Surrogate-model predictions for real and hypothetical materials.

Calculations on N6Nd4O5Si4 (space group P213) with ML-r2SCAN (remark: without LO-TO splitting) yield an ω_max(Γ) of 1040 1/cm.